Within ML-r2SCAN, Ca5S2Si2N8 (space group Pbcn) is found to have a B_0 of 109 GPa. Zn4TiRu5 (space group P4/mmm) was studied in ML-r2SCAN, where its B_0 equals 203 GPa.